Machine-learning estimates, not calculations

formula  space group  system  method  result
θ-Al2O3  C2/m  nearest-neighbor pair of interstitial N and a F_i interstitial  ML-predicted HSE06  binding energy associated with F_i(-1) + N_i(0) → F_i–N_i(-1) 0.41 eV
2H-MoS2  P63/mmc  extra C atom between lattice sites in the first coordination shell of the Li_i defect  ML-predicted HSE06  binding energy (positive if they attract) (C_i(+2) + Li_i(+1) → C_i–Li_i(+3)) -0.47 eV
wurtzite GaN  -  oxygen atom at an interstitial site beside phosphorus in place of one nitrogen atom  ML-HSE06  neutral complex dissociation energy 0.3 eV
zinc-blende InP  -  complex of Ca replacing an In atom and a Na atom occupying an In site  ML-predicted HSE06  binding energy for E_F pinned at the valence band's top 0.4 eV
h-BN  P63/mmc  C on the N site paired with substitutional Cl on the N sublattice  ML-HSE06  Fermi-level-dependent binding energy at mid-gap 2.41 eV
wurtzite ZnO  P63mc  As_O-Si_Zn complex  surrogate HSE06  equilibrium binding energy at the conduction band's bottom 1.49 eV
wurtzite AlN  P63mc  complex of P replacing an Al atom and a N atom at an interstitial site  ML-estimated HSE06  neutral binding energy 3.34 eV
4H-SiC  -  Mg substituting for Si next to Sn on the Si site  ML-predicted HSE06  binding energy (positive if they attract) (Mg_Si(+1) + Sn_Si(0) → Mg_Si–Sn_Si(+1)) -0.04 eV
bulk 2H-WSe2  -  Ti-on-W substitution immediately neighbouring Ti substituting for W  estimated HSE06  binding energy (positive if they attract) (between neutral defects) 0.11 eV
baddeleyite (ZrO2)  -  oxygen at a zirconium site paired with interstitial manganese  ML-estimated HSE06  binding energy (positive if they attract) (O_Zr(+1) + Mn_i(+3) → O_Zr–Mn_i(+4)) 1.32 eV
diamond  -  interstitial H next to interstitial N  ML-predicted HSE06  Fermi-level-dependent binding energy at the valence band's top 1.47 eV
ferroelectric orthorhombic HfO2  -  Ni on Hf's site next to interstitial Mn  surrogate HSE06  binding energy of the +2 complex 2.6 eV
α-quartz SiO2  -  nearest-neighbour configuration of one Y atom in place of a host Si atom and one Re atom in place of a host Si atom  ML-HSE06  equilibrium binding energy at the conduction band's bottom -0.35 eV
β-Si3N4  -  Y-on-Si substitution in the first coordination shell of one Ge atom in place of a host Si atom  surrogate HSE06  binding energy of the neutral pair 0.07 eV
rhombohedral LaAlO3  R-3c  Zn substituting for La beside substitutional Hf on the Al sublattice  ML-predicted HSE06  neutral-state association energy 5.28 eV
hexagonal La2O3  -  single F atom replacing O with the Cr_i defect as its nearest neighbour  ML-HSE06  binding energy of the -1 complex 0.65 eV
beta-Ga2O3  C2/m  B on Ga's site next to interstitial O  ML-estimated HSE06  binding energy (attraction positive) for B_Ga(0) + O_i(-2) → B_Ga–O_i(-2) 0.63 eV
hafnon, HfSiO4  -  complex of magnesium at a hafnium site and titanium replacing a hafnium atom  ML-predicted HSE06  defect-pair binding energy for Mg_Hf(-2) + Ti_Hf(-2) → Mg_Hf–Ti_Hf(-4) -1.26 eV
c-BAs  -  one P atom in place of a host B atom and one As atom in place of a host B atom on neighbouring sites  estimated HSE06  binding energy with the Fermi level at mid-gap 0.01 eV
zircon, ZrSiO4  -  Mg at a site normally held by Si with a vacancy on the Zr sublattice as its nearest neighbour  ML-predicted HSE06  binding energy (Fermi level at mid-gap) -1.94 eV
silicon  -  In on Si's site next to Pd on Si's site  ML-HSE06  binding energy (positive if they attract) (In_Si(-1) + Pd_Si(+1) → In_Si–Pd_Si(0)) 0.99 eV
Hf0.5Zr0.5O2 in hafnia's polar orthorhombic form, with Hf and Zr in alternate (001) planes  -  Cd occupying one Zr site in the first coordination shell of Cr at an interstitial site  ML-predicted HSE06  energy released by the reaction Cd_Zr(-2) + Cr_i(0) → Cd_Zr–Cr_i(-2) 0.5 eV
rutile SnO2  -  Ca on the Sn site paired with a Fe interstitial  ML-HSE06  association energy for Ca_Sn(-2) + Fe_i(+2) → Ca_Sn–Fe_i(0) 2.53 eV
zinc-blende ZnS  -  1NN complex of Be occupying one Zn site with In substituting for Zn  ML-HSE06  fixed-charge binding energy for Be_Zn(0) + In_Zn(0) → Be_Zn–In_Zn(0) 0.17 eV
quartz-type GeO2  -  substitutional hafnium on the germanium sublattice paired with sulfur in place of one oxygen atom  ML-predicted HSE06  charge-conserving binding energy for Hf_Ge(+1) + S_O(+2) + h⁺ → Hf_Ge–S_O(+4) 1.46 eV
bixbyite In2O3  -  extra Ni atom between lattice sites in the first coordination shell of substitutional Zr on the In site  surrogate HSE06  binding energy (positive if they attract) (Fermi level at the host's own trapped hole's level) -0.83 eV
zinc-blende GaAs  -  substitutional Na on the Ga site next to Te at a site normally held by As  estimated HSE06  binding energy associated with Na_Ga(-2) + Te_As(+1) → Na_Ga–Te_As(-1) 0.86 eV
InGaZnO4  P2/m  Ge on In's site next to Mg on In's site, an ordered alloy  ML-predicted HSE06  binding energy (Fermi level at mid-gap) 0.36 eV
zinc-blende CdTe  -  substitutional Ag on the Cd site next to W at a site normally held by Cd  surrogate HSE06  pair binding energy for a Fermi level at the valence band's top 0.39 eV